Estimates, from a fitted model

# ML-estimated melting temperature [K]
BAu: 1212
RbAgS: 1007
RbSe2: 714
K₀.₃₇Cs₀.₆₃Cl: 887
Cd₂WC₂: 1432
Os₄Bi₃: 1466
TmSm₃: 1347
CsScS₂: 1730
ZrCuGe: 1801
CuH₆N₈Zr₄: 1360
La₂Dy₄Se₆S₃: 1808
ClIrO: 1125
Ta₄Te₄Ge: 1547
Ga₂Al₄O₉: 2023
tetragonal Ge₂Ni₀.₇₅Rh₀.₂₅ (space group I4/mcm): 1034
iodine monofluoride: 352